Neural-network predictions (not simulated directly).

Within ML-DFT-r2SCAN, Ba2Ca2Sc16AsP [Cm] is found to have an interband part of Im ε(ω) at a photon energy of 1 eV of 31.
Within ML-DFT-r2SCAN, Pd2Co3MgO8 [R3m] is found to have an interband part of Im ε(ω) at a photon energy of 1 eV of 7.
Within ML-DFT-r2SCAN, PtCu2ZnSr [Imm2] is found to have an interband part of Im ε(ω) at a photon energy of 1 eV of 30.
Cl4Au [I41/amd] was studied in ML-DFT-r2SCAN, where its interband part of Im ε(ω) at a photon energy of 1 eV equals 1.6.
AgBi [P63/mmc] was studied in ML-DFT-r2SCAN, where its interband part of Im ε(ω) at a photon energy of 1 eV equals 28.
Within ML-DFT-r2SCAN, In2AlSn2 [C2/c] is found to have an interband part of Im ε(ω) at a photon energy of 1 eV of 90.
Y4Mg3Co [P4/mmm] was studied in ML-DFT-r2SCAN, where its interband part of Im ε(ω) at a photon energy of 1 eV equals 25.
Within ML-DFT-r2SCAN, AuVTi2 [P4/mmm] is found to have an interband part of Im ε(ω) at a photon energy of 1 eV of 34.
Within ML-DFT-r2SCAN, ScCa2O3 [Immm] is found to have an interband part of Im ε(ω) at a photon energy of 1 eV of 1.0.
Within ML-DFT-r2SCAN, Ir2BGa [P4/mmm] is found to have an interband part of Im ε(ω) at a photon energy of 1 eV of 20.
Within ML-DFT-r2SCAN, Au8Ga10TiScLa [P-3m1] is found to have an interband part of Im ε(ω) at a photon energy of 1 eV of 41.
Within ML-DFT-r2SCAN, Zr3Fe6CuN5 [I-4] is found to have an interband part of Im ε(ω) at a photon energy of 1 eV of 30.
ZnSc6As2 [P-62m] was studied in ML-DFT-r2SCAN, where its interband part of Im ε(ω) at a photon energy of 1 eV equals 20.
PrO [Fm-3m] was studied in ML-DFT-r2SCAN, where its interband part of Im ε(ω) at a photon energy of 1 eV equals 2.0.
FeCoVLa [F-43m] was studied in ML-DFT-r2SCAN, where its interband part of Im ε(ω) at a photon energy of 1 eV equals 38.
InCe3 [P21/m] was studied in ML-DFT-r2SCAN, where its interband part of Im ε(ω) at a photon energy of 1 eV equals 50.